Predictions of a model fitted to DFT for known or invented materials (not first-principles results):

ThNiSn(110) (F4̄3m) with a RuAl(110) (Pm3̄m) overlayer was studied in ML-r2SCAN+rVV10 (remark: this method failed a lab check), where its interfacial work of separation equals 3.3 J/m².
W₂B(211) (I4/mcm) with a SnO₂(100) (P4₂/mnm) overlayer was studied in ML-r2SCAN+rVV10 (remark: this method failed a lab check), where its interfacial work of separation equals 3.2 J/m².